According to ML-r²SCAN+rVV10 with HSE06 band edges, P63/mmc K3Bi(0001) on Fm-3m SrSe(100) has a valence offset (film less substrate) of 2.18 eV.
At the ML-r²SCAN+rVV10 level, BaNiC [P4/nmm] shows an estimated band gap of 0.00 eV.
At the ML-hybrid DFT (HSE06) level, Ni2SeAs [P2_1/c, No. 14] shows an estimated band gap of 0.00 eV.
According to ML-DFT (r2SCAN), amorphous TeO2-MgO (molar ratio 84:16) (remark: a learned potential made the glass) has a formation energy of -1.60 eV/atom.